According to ML-r2SCAN+rVV10, the PdBi₂/BiOBr monolayer junction has a rigid work of separation of 0.28 J m-2.

According to ML-r2SCAN+rVV10, the Cd (101̄0)/PtSe₂ monolayer junction has a rigid work of separation of 0.50 J m-2.

At the ML-r2SCAN+rVV10 level, the Ni (111)/ZrSe₃ monolayer junction shows a rigid work of separation of 1.89 J m-2.

According to ML-r2SCAN+rVV10, the PtTe₂/h-BN monolayer junction has a rigid work of separation of 0.25 J m-2.

At the ML-r2SCAN+rVV10 level, the Ag (100)/MoSi₂N₄ monolayer junction shows a rigid work of separation of 0.43 J m-2.

At the ML-r2SCAN+rVV10 level, the Ti₂CCl₂/TiS₃ monolayer junction shows a rigid work of separation of 0.28 J m-2.

According to ML-r2SCAN+rVV10, monolayer WSSe (S side down) on Ir(100) has a rigid work of separation of 1.65 J m-2.

According to ML-r2SCAN+rVV10, the VN (100)/GeS monolayer junction has a rigid work of separation of 0.80 J m-2.

According to ML-r2SCAN+rVV10, monolayer WSe2 on ZrN(100) has a rigid work of separation of 0.96 J m-2.

According to ML-r2SCAN+rVV10, the Os (0001)/ZrSe₂ monolayer junction has a rigid work of separation of 1.47 J m-2.

At the ML-r2SCAN+rVV10 level, monolayer InSe on TiC(100) shows a rigid work of separation of 0.36 J m-2.

At the ML-r2SCAN+rVV10 level, the PdBi₂/SnS₂ monolayer junction shows a rigid work of separation of 0.43 J m-2.

At the ML-r2SCAN+rVV10 level, the 1T-TaS₂/MoSi₂N₄ monolayer junction shows a rigid work of separation of 0.31 J m-2.

According to ML-r2SCAN+rVV10, monolayer InSe on Ir(100) has a rigid work of separation of 2.04 J m-2.

According to ML-r2SCAN+rVV10, monolayer PdSe2 on Nb2CS2 has a rigid work of separation of 0.31 J m-2.

According to ML-r2SCAN+rVV10, monolayer ZrS3 on Mo(110) has a rigid work of separation of 4.97 J m-2.